a-Al0.9Ta0.1O1.12N0.32 by ML-r²SCAN (remark: a learned potential made the glass) → predicted bandgap energy with band tails included 3.13 eV
a-Y0.48Si0.44Sc0.08O1.11N0.41 by ML-HSE (remark: a learned potential made the glass) → predicted bandgap energy with band tails included 4.36 eV